Approximate values from a learned model (not calculations):

Task: estimate the ML-r²SCAN+rVV10 result for a Sb(0001) contact to ML WSe2.
Answer: unrelaxed work of separation W_sep 0.26 J/m^2

Task: estimate the ML-r2SCAN meta-GGA result for Zn3Sr2Ge in Pmm2, #25.
Answer: plasma energy ħω_p 3.91 eV

Q: What does ML-HSE06 hybrid DFT give for RbYSiS4 in P21?
A: The predicted bandgap energy is 3.87 eV.

Task: estimate the ML-r2SCAN meta-GGA result for Ga3Mo2V4C3 in C2/c, #15.
Answer: shear modulus μ 122 GPa

Task: estimate the ML-r2SCAN meta-GGA result for Ga5Co6Zr in Cmmm, #65.
Answer: bulk modulus K 166 GPa

Task: estimate the ML-r2SCAN meta-GGA result for a neutral Ge vacancy (VGe) in Sn2Mg5Ge in Pbam, #55 (Ge-rich regime).
Answer: defect formation enthalpy ΔH_f 1.13 eV

Task: estimate the ML-r²SCAN with HSE06's shift result for amorphous aluminum tantalum oxynitride (Ta/(Al+Ta) = 0.11, N/(N+O) = 0.12) (remark: a learned potential made the glass; this method failed a lab check).
Answer: predicted optical gap E_opt from Tauc extrapolation 4.72 eV

Q: What does ML-r²SCAN+rVV10 give for PaTl2LiSe4 in P2/m, #10?
A: The CBM effective mass is 4.5 m₀.

Task: estimate the ML model of a dielectric-dependent hybrid + SOC result for AgNbO3/Sr0.5Pb0.5HfO3 on PbSnO3(001) (remark: this method failed a lab check).
Answer: valence band offset E_v(first layer) − E_v(second layer) -0.06 eV

Task: estimate the ML model of a dielectric-dependent hybrid + SOC result for the β-(In0.125Ga0.875)2O3/β-(Al0.75In0.25)2O3 heterojunction on β-Al0.5In0.25Ga1.25O3(−201) (remark: this method failed a lab check).
Answer: valence band offset E_v(first layer) − E_v(second layer) 0.21 eV

Task: estimate the ML-r2SCAN meta-GGA result for a neutral Ge vacancy (VGe) in Y5Ge4 in Pnma, #62 (Ge-rich regime).
Answer: defect formation enthalpy ΔH_f 2.47 eV

Task: estimate the ML-r²SCAN+rVV10 result for Bi3Mg3Ac in R-3, #148.
Answer: CBM effective mass 0.45 m₀

Q: What does ML-r²SCAN+rVV10 give for amorphous Se0.66As0.19Ge0.15 (remark: a learned potential made the glass)?
A: The E-modulus is 13.9 GPa.

Task: estimate the ML-r²SCAN+rVV10 result for C16H14V2O4Pb in C2/c, #15.
Answer: E_f -0.32 eV per atom

Task: estimate the ML-r²SCAN+rVV10 result for monolayer SnSe on 1T-TaSe2.
Answer: unrelaxed work of separation W_sep 0.39 J/m^2

Q: What does ML-r²SCAN+rVV10 give for an Al(100) contact to ML HfSe2?
A: The unrelaxed work of separation W_sep is 0.38 J/m^2.

Q: What does ML-r²SCAN+rVV10 give for the (0001) facet of Tl2Te in P63/mmc, #194?
A: The valence band maximum below the vacuum level is 3.72 eV.

Task: estimate the ML-HSE06 + SOC result for Ge0.90625Sn0.09375/In0.125Ga0.875P on ZnS0.375Te0.625(110) (remark: this method failed a lab check).
Answer: valence band offset E_v(first layer) − E_v(second layer) 0.88 eV

Q: What does ML-r²SCAN with HSE06 band edges give for ZrAs/Si(001) (remark: this method failed a lab check)?
A: The φ_Bn is 0.26 eV.

Q: What does ML-r²SCAN+rVV10 with HSE06 band edges give for rhombohedral Bi2Te2S(0001) covered by cubic Au(100) (remark: this method failed a lab check)?
A: The φ_Bn is -0.68 eV.

Task: estimate the ML-r2SCAN meta-GGA result for Ir3CaGe2 in I-42m, #121.
Answer: shear modulus μ 71 GPa

Q: What does ML-r2SCAN meta-GGA give for InRu3Nb2 in P4/mmm, #123?
A: The predicted bandgap energy is 0.00 eV.

Task: estimate the ML-r2SCAN meta-GGA result for MoZr in Cmcm.
Answer: orientation-averaged linear expansion coefficient α(300 K) 6.5 ×10⁻⁶ K⁻¹

Task: estimate the ML-r²SCAN with HSE06 band edges result for a Sc dopant on an Al site (ScAl) in BaAl2P4O14 in P-1, #2 (at the defect's most favorable μ limit) (remark: further charges may be stable).
Answer: defect formation energy at mid-gap 0.64 eV